Q: What does ML-HSE06 give for a selenium vacancy (VSe) in cubic HfOSe (space group P2₁3) (remark: further charges may be stable)?
A: The transition level above valence band (+1/0) is 2.36 eV.

Task: estimate the ML-HSE06 result for triclinic C₁₄H₁₀O₂N₂Cl₂ (space group P1̄).
Answer: predicted band gap 3.30 eV